Properties predicted by machine learning for real and hypothetical materials.

## rhombohedral PtCoO2 (0001)/monoclinic Ga2O3 (100) interface
ML-r2SCAN+rVV10 with HSE06 band edges results
remark: this method failed a lab check
electron barrier height: 0.34 eV